NaAlSiO4 (R3) / ML-r2SCAN / estimated band gap 5.3 eV
Pd3Ge (P4/mbm), (102) surface plane / ML-r2SCAN / surface energy 1.5 J/m²
Mn11Ta4O21 (C2), (310) surface plane / ML-r2SCAN+rVV10 / ionization potential 4.4 eV
BaYInO4 (P2_1), (10-1) surface plane / an ML model of the study of adsorption in HSE06 (starting from r2SCAN's structures) / adsorption energy of Cl by HSE06 -0.2 eV
AgRhS2 (R3m) / ML-r2SCAN / formation energy -0.4 eV per atom
solid solution of vanadium in titanium at a temperature of 550 K / ML-r2SCAN / free energy of segregation to grain boundaries -0.2 eV
Fm-3m CaO(100) on F-43m BeSe(111)B, fit 3 / ML-r2SCAN+rVV10 (remark: this method failed a lab check) / work of separation 1.4 J/m²
GaSnHg2Sb (P-4n2) / ML-r2SCAN / plasma frequency 1.4 eV
melt-quenched amorphous In32.4Si5.1La1.6O61 / ML-r2SCAN+rVV10 (remark: a learned potential made the glass) / density 6.3 g/cm³
Zr3Cd gate electrode on HfO2 / ML-r2SCAN (remark: a learned potential made the glass; this method failed a lab check) / effective work function 3.5 eV
MgFeSb (Cmme) / ML-r2SCAN / shear modulus 34 GPa
amorphous SiO2/HfO2 with an oxide layer of 75% Th and 25% Sn / ML-r2SCAN (remark: a learned potential made the glass; this method failed a lab check; the HfO2 is largely crystalline) / threshold shift -0.33 V
(TiO2)0.844(La2O3)0.092(B2O3)0.064 glass / ML-r2SCAN with HSE06's shift (remark: a learned potential made the glass; this method failed a lab check) / estimated Tauc gap 4.1 eV
Nb16CuGe4C8Se8 (P6_3/mmc), (0001) surface plane / ML-RPBE / adsorption energy of H by RPBE 0.3 eV
VI2·2H2O (P-1), (-121) surface, from the bulk band edges / ML-r2SCAN+U / ionization potential 5.1 eV
In15RhS32 (I4), (112) surface plane / ML-r2SCAN / surface energy 0.4 J/m²
PdGe/AlN (000-1) interface / ML-r2SCAN / interface energy 2.0 J/m²
Ca3YCo2O8 (R-3m) / ML-HSE06 / estimated band gap 1.4 eV
Sr8Zn2GeSi5O16(BO3)4 (P2) / ML-r2SCAN / static dielectric constant 9
Y2Ga3Ge (Pmm2), Y and Ga on each other's sites, charge: 0 / ML-r2SCAN / energy to exchange two nearby atoms 3.5 eV
Al0.52La0.48O0.98N0.35 glass / ML-r2SCAN with HSE06's shift (remark: a learned potential made the glass; this method failed a lab check) / estimated Tauc gap 3.9 eV
Mg4CeIr3O12 (C2/m) / ML-r2SCAN / plasma frequency 0.8 eV
Bi (01-12) (R-3m) deposited on Bi2MoO6 (100) (Pca2_1) / ML-r2SCAN+rVV10 with HSE06 band edges (remark: this method failed a lab check) / electron barrier 0.2 eV
AgBrF (C2/c) / ML-r2SCAN / shear modulus 8 GPa
La2SiP4 (P2_1/m) / ML-r2SCAN / plasma frequency 3.5 eV
C8H24Cl2CuN4O8 (P-1) / ML-HSE06 / estimated band gap 4.0 eV
Ba3As4 (Fdd2), (010) surface plane / ML-r2SCAN / ionization potential 3.1 eV
Rb2CaH4 (001) (I4/mmm)/CdSe (110) (F-43m) heterointerface / ML-r2SCAN+rVV10 with HSE06 band edges / valence offset (film less substrate) -0.8 eV
InGaPdSe3 (P212121), Pd on Ga's site / ML-HSE06 (remark: further charges may be stable) / transition level above valence band (+1/0) 0.2 eV
Mg2P25 (P-4n2), neutral Mg vacancy, Mg-rich / ML-r2SCAN / formation energy 2.7 eV
ZrO2 (101) (P4_2/nmc)/ZrO2 (100) (P4_2/nmc) heterointerface / ML-r2SCAN+rVV10 with HSE06 band edges / valence offset (film less substrate) 0.0 eV
TlLiS (Pnma), (100) surface, from the bulk band edges / ML-HSE06 / ionization potential 4.4 eV